{"compound": "Ga3Sn3HgAu6", "space_group": "Cmmm, #65", "method": "ML-r2SCAN meta-GGA", "plasma frequency [eV]": 6.94}
{"compound": "NdSc3Se2", "space_group": "Immm, #71", "method": "ML-r2SCAN meta-GGA", "phonon-limited resistivity at 300 K [μΩ cm]": 70}